Predictions of a model fitted to DFT for materials that may not exist (not calculations):

Task: estimate the ML-r2SCAN+rVV10 result for amorphous C43Zr29Nb28 oxide (remark: a learned potential made the glass).
Answer: Young's modulus 65 GPa

Q: What does ML-r2SCAN+rVV10 give for glassy Zn32.1W5.5Ge4.6O57.8 (remark: a learned potential made the glass)?
A: The Young's modulus is 78 GPa.

Task: estimate the ML-r2SCAN+rVV10 result for glassy K31.4Hf13.7Si3.9O51 (remark: a learned potential made the glass).
Answer: Young's modulus 40.8 GPa

Q: What does ML-r2SCAN+rVV10 give for glassy Al29.4Hf12O39.9N18.8 (remark: a learned potential made the glass)?
A: The Young's modulus is 172 GPa.

Q: What does ML-r2SCAN+rVV10 give for glassy Al16.7La11Ti10.2O62 (remark: a learned potential made the glass)?
A: The Young's modulus is 106 GPa.

Q: What does ML-r2SCAN+rVV10 give for amorphous W83Sc17 oxynitride with 50% N (remark: a learned potential made the glass)?
A: The Young's modulus is 104 GPa.

Task: estimate the ML-r2SCAN+rVV10 result for glassy Hf25.5La13.1O43N18.4 (remark: a learned potential made the glass).
Answer: Young's modulus 118 GPa

Task: estimate the ML-r2SCAN+rVV10 result for amorphous Sb51In49 (remark: a learned potential made the glass).
Answer: Young's modulus 41.3 GPa

Task: estimate the ML-r2SCAN+rVV10 result for glassy NiTe (atomic ratio Ni:Te = 7:93) (remark: a learned potential made the glass).
Answer: Young's modulus 20.3 GPa

Task: estimate the ML-r2SCAN+rVV10 result for glassy Si29.4Ca9.3O47.8N13.5 (remark: a learned potential made the glass).
Answer: Young's modulus 92 GPa

Q: What does ML-r2SCAN+rVV10 give for glassy LaN (atomic ratio La:N = 74:26, ρ = 2.723 g/cm³) (remark: a learned potential made the glass)?
A: The Young's modulus is 62 GPa.

Task: estimate the ML-r2SCAN+rVV10 result for glassy Al19.4Hf14.6Ti2.6O63.4 (remark: a learned potential made the glass).
Answer: Young's modulus 152 GPa

Task: estimate the ML-r2SCAN+rVV10 result for amorphous Al63Y28Ca9 oxynitride with 47% N (remark: a learned potential made the glass).
Answer: Young's modulus 141 GPa

Q: What does ML-r2SCAN+rVV10 give for glassy Zr23.2Y8Hf3.5O65.3 (remark: a learned potential made the glass)?
A: The Young's modulus is 136 GPa.

Task: estimate the ML-r2SCAN meta-GGA result for glassy CoWN (atomic ratio Co:W:N = 44:43:13) (remark: a learned potential made the glass; the modulus is about 15% above a fully relaxed glass's).
Answer: Young's modulus 201 GPa

Task: estimate the ML-r2SCAN meta-GGA result for glassy ZrTiN (atomic ratio Zr:Ti:N = 60:27:13) (remark: a learned potential made the glass; the modulus is about 15% above a fully relaxed glass's).
Answer: Young's modulus 94 GPa

Task: estimate the ML-r2SCAN+rVV10 result for glassy Ti12.9Ta10.2Nb4.9Si2.8O69.2 (remark: a learned potential made the glass).
Answer: Young's modulus 93 GPa

Task: estimate the ML-r2SCAN+rVV10 result for glassy Ta18.48Al12.97Si0.97O67.59 (remark: a learned potential made the glass).
Answer: Young's modulus 101 GPa

Task: estimate the ML-r2SCAN+rVV10 result for hafnium phosphorus aluminum tantalum oxide glass (Hf0.29P0.28Al0.26Ta0.17O2.095) (remark: a learned potential made the glass).
Answer: Young's modulus 91 GPa

Task: estimate the ML-r2SCAN+rVV10 result for glassy La20.2Al12.8Ti5.8O61.2 (remark: a learned potential made the glass).
Answer: Young's modulus 92 GPa

Q: What does ML-r2SCAN+rVV10 give for amorphous La49Ti47Ta4 oxide (remark: a learned potential made the glass)?
A: The Young's modulus is 94 GPa.

Q: What does ML-r2SCAN+rVV10 give for amorphous Fe37Al34Ta29 oxide (remark: a learned potential made the glass)?
A: The Young's modulus is 108 GPa.

Task: estimate the ML-r2SCAN+rVV10 result for glassy Al22.4Hf15.6O56.4N5.6 (remark: a learned potential made the glass).
Answer: Young's modulus 159 GPa

Task: estimate the ML-r2SCAN+rVV10 result for glassy Pb24.2Y17B3.6O55.2 (remark: a learned potential made the glass).
Answer: Young's modulus 46.0 GPa